Estimates for ideal, clean interfaces

* Ca(111) on Ti2N(110) (anti-rutile structure): ML-estimated r²SCAN+rVV10 (remark: this method has passed no lab check, and failed one on pairs that react) W_sep 1.9 J m-2
* rhombohedral BaTiO3 (11-20) on top of cubic KMgF3 (110): ML-estimated r²SCAN+rVV10 W_sep 2.2 J m-2
* cubic YRh2 (111) on top of hexagonal BaAgP (0001): ML-estimated r²SCAN+rVV10 (remark: this method failed a lab check: work of separation) W_sep 1.5 J m-2
* orthorhombic PdGe (101) on top of orthorhombic BaPd (010): ML-estimated r²SCAN+rVV10 W_sep 1.8 J m-2
* tetragonal CoPt (001) on top of cubic CdTe (110): ML-estimated r²SCAN+rVV10 (remark: this method failed a lab check: work of separation) W_sep 1.7 J m-2
* Im-3m K(100) on I-4 Cu2ZnSnS4(001): ML-estimated r²SCAN+rVV10 (remark: this method failed a lab check: work of separation) W_sep 1.9 J m-2
* Pnma PtSi(011) on Pnma IrSi(011): ML-estimated r²SCAN+rVV10 W_sep 3.7 J m-2
* cubic Xe (100) on top of cubic KMgH3 (110): ML-estimated r²SCAN+rVV10 W_sep 0.2 J m-2
* tetragonal NbP (001) on top of orthorhombic PbCl2 (100): ML-estimated r²SCAN+rVV10 (remark: this method failed a lab check: work of separation) W_sep 1.8 J m-2
* Li (110) bonded to Sn-terminated Zr2SnC (0001): ML-estimated r²SCAN+rVV10 (remark: this method has passed no lab check, and failed one on pairs that react) W_sep 2.3 J m-2
* Al(111) on Pt-ended PtCoO2(0001) (delafossite structure): ML-estimated r²SCAN+rVV10 (remark: this method has passed no lab check, and failed one on pairs that react) W_sep 5.8 J m-2
* Pm-3m RuAl(100) on P213 RuGe(100): ML-estimated r²SCAN+rVV10 (remark: this method failed a lab check: work of separation) W_sep 4.4 J m-2
* Ga (010) bonded to Ta2C (01−12): ML-estimated r²SCAN+rVV10 (remark: this method has passed no lab check, and failed one on pairs that react) W_sep 3.5 J m-2
* cubic HoTl (110) on top of rhombohedral LaAlO3 (11-20): ML-estimated r²SCAN+rVV10 (remark: this method failed a lab check: work of separation) W_sep 2 J m-2
* cubic TbAs (100) on top of tetragonal MnPd (001): ML-estimated r²SCAN+rVV10 W_sep 3.2 J m-2
* Fm-3m Pt(100) on P4/mmm TlAlF4(001): ML-estimated r²SCAN+rVV10 (remark: this method failed a lab check: work of separation) W_sep 0.7 J m-2
* hexagonal ScB2 (0001) on top of tetragonal Ir3Si (101): ML-estimated r²SCAN+rVV10 W_sep 5.4 J m-2
* hexagonal TaSi2 (0001) on top of trigonal IrGe4 (0001): ML-estimated r²SCAN+rVV10 W_sep 3 J m-2
* hexagonal GaN (10-10) on top of orthorhombic Cu2MgSiSe4 (110): ML-estimated r²SCAN+rVV10 W_sep 0.7 J m-2
* Fm-3m Pt(111) on Fm-3m MgS(100): ML-estimated r²SCAN+rVV10 (remark: this method failed a lab check: work of separation) W_sep 1.4 J m-2
* Fd-3m ZrW2(111) on P6/mmm La10Si8O3(10-10): ML-estimated r²SCAN+rVV10 W_sep 3.4 J m-2
* monoclinic TaSb2 (20-1) on top of hexagonal TaB2 (10-11): ML-estimated r²SCAN+rVV10 W_sep 1.5 J m-2
* tetragonal NbIr (101) on top of hexagonal Zr (0001): ML-estimated r²SCAN+rVV10 W_sep 4.5 J m-2
* Au (001) bonded to Ti2N (101): ML-estimated r²SCAN+rVV10 (remark: this method has passed no lab check, and failed one on pairs that react) W_sep 3.2 J m-2
* Ti (0001) bonded to V-terminated SrVO3 (001): ML-estimated r²SCAN+rVV10 (remark: this method has passed no lab check, and failed one on pairs that react) W_sep 4 J m-2
* hexagonal ThNi2 (10-10) on top of cubic Sr3BiN (110): ML-estimated r²SCAN+rVV10 (remark: this method failed a lab check: work of separation) W_sep 1.8 J m-2
* cubic HoRh (110) on top of cubic ZnSe (110): ML-estimated r²SCAN+rVV10 (remark: this method failed a lab check: work of separation) W_sep 1.7 J m-2
* P4/nmm TmOI(001) on P21/c LaTaO4(100): ML-estimated r²SCAN+rVV10 W_sep 0.4 J m-2
* orthorhombic LaRh (010) on top of orthorhombic ScAlO3 (100): ML-estimated r²SCAN+rVV10 (remark: this method failed a lab check: work of separation) W_sep 1.4 J m-2
* orthorhombic TiGe2 (010) on top of hexagonal MoSe2 (0001): ML-estimated r²SCAN+rVV10 (remark: this method failed a lab check: work of separation) W_sep 0.4 J m-2
* hexagonal Ta4AlC3 (0001) on top of hexagonal Sr (10-11): ML-estimated r²SCAN+rVV10 W_sep 2 J m-2
* cubic NdB6 (111) on top of cubic LaB6 (111): ML-estimated r²SCAN+rVV10 W_sep 3 J m-2